# Learned estimates of DFT results for possibly hypothetical materials (not calculations)

compound  symmetry  case  theory  remark  result
Mg3PdZn2  P4/mmm  -  ML-r²SCAN  -  estimated band gap 0.0 eV
Sc3Ti7N8  P2/m  -  ML-GGA-PBEsol  -  shear modulus 150 GPa
KPrTe2(10-14) on top of ZnSe(110)  -  -  ML-r²SCAN+rVV10 with HSE06 band edges  4f levels left out  valence offset (film less substrate) 0.7 eV
P6/mmm YSi2(10-10) on P4/mmm MnGa(001)  -  -  ML-r²SCAN+rVV10  this method failed a lab check  work of separation 3.5 J/m²
crystalline HfAlN2 on amorphous HfO2, interfacial oxygen 7 nm⁻²  -  -  ML-r²SCAN  a learned potential made the glass; this method failed a lab check  effective work function 4.3 eV
Mg2Si4O9  P-3c1  -  ML-r²SCAN+rVV10  -  energy of formation -2.9 eV/atom
Y3InO6  R-3  interstitial H  an ML model of the study of a defect (r²SCAN, against HSE06's band edges, with one trapped carrier's self-interaction removed)  further charges may be stable  defect's formation energy in mid-gap, under the growth that favours it 0.9 eV
amorphous In67S25Se8  -  -  ML-r²SCAN+rVV10  a learned potential made the glass  formation energy -0.3 eV/atom
amorphous Pr0.6Hf0.4O1.7 on a GaN substrate  -  -  ML-r²SCAN with hybrid band edges  a learned potential made the glass; this method failed a lab check; 4f levels left out  electron barrier 1.7 eV
Sc2SnRu2Rh3  Cm  -  ML-r²SCAN  -  plasma frequency 3.5 eV
CaZrUVRe2  Pmm2  -  ML-r²SCAN  -  shear modulus 44 GPa
Ba2MgGe2O7  P-421m  N on O's site  ML-DD-RSH-CAM  further charges may be stable  transition level above valence band (0/-1) 4.2 eV